Note: every value here is a machine-learned estimate of the named method's result; none was calculated or measured. Some random noise has been added.

Property: binding energy Eb (positive if bound) for neutral defects; system: the complex formed by In-site Cu and an interstitial Pd atom (Cu_In–Pd_i) in cubic indium oxide; ML-predicted HSE06 value: 3.2 eV.
Estimated pair dissociation energy (energy needed to split the neutral pair into isolated neutral defects) for one Mn atom adsorbed on the sheet and substitutional Mn on the Mo site in adjacent positions in the ML MoS₂ lattice (ML-predicted HSE06): 3.1 eV.
ML-predicted HSE06 predicts the pairing energy for neutral defects (positive = bound) for a pair made of Ba on the Al site and Si on the N site in wurtzite AlN to be 2.7 eV.
The table lists the ML-predicted HSE06 binding energy of the complex for neutral pair from neutral constituents (> 0 is attractive) for As on C's site next to interstitial Nb in 4H-SiC (P63mc) as 0.62 eV.
System: the Fe(i)–Ta(i) complex in corundum (aluminum(III) oxide); functional: ML-predicted HSE06; E_b (neutral pair from neutral constituents, positive = bound): 0.2 eV.
For an interstitial Hf atom adjacent to a substitutional Bi impurity at the S site in zincblende ZnS, we find the ML-predicted HSE06 binding energy (positive if they attract) (between neutral defects) to be about 3.1 eV.
Applied to Se on C's site next to interstitial Ta in 4H-SiC (P63mc), ML-predicted HSE06 gives the pairing energy for neutral pair from neutral constituents (isolated defects minus complex) as 0.3 eV.
The table lists the ML-predicted HSE06 binding energy E_b (> 0 is attractive) for neutral defects for Sb on Si's site next to interstitial H in Si2N2O (Cmc21) as 2.0 eV.
Within ML-predicted HSE06, the binding energy of the complex (positive if bound) for neutral pair from neutral constituents for Au on Si's site next to interstitial W in 4H-SiC (P63mc) comes to 4.2 eV.
With ML-predicted HSE06, the binding energy (positive if they attract) (between neutral defects) for Li<sub>Mg</sub>-Zr<sub>Mg</sub> in rock-salt magnesium oxide is 6.12 eV.
Q: What is the ML-predicted HSE06 binding energy (positive if they attract) (between neutral defects) for the N-Pt pair (N_i–Pt_i) in ceria (CeO2)? A: 3.0 eV.
When the Cl_O–Hf_i pair in cubic Sc2O3 (Ia-3, No. 206) is treated with ML-predicted HSE06, the association energy for neutral pair from neutral constituents (energy released on pairing) is about -1.1 eV.
Within ML-predicted HSE06, the pair binding energy (neutral defects, isolated defects minus complex) for a F atom occupying an O lattice site neighboring a F atom occupying an O lattice site in cubic O3Sc2 comes to -0.17 eV.
For the pair dissociation energy (energy needed to split the neutral pair into isolated neutral defects) for a complex of a single Ni adatom and a single C atom replacing Se at nearest-neighbour separation in ML WSe₂, the ML-predicted HSE06 value is 2.5 eV.
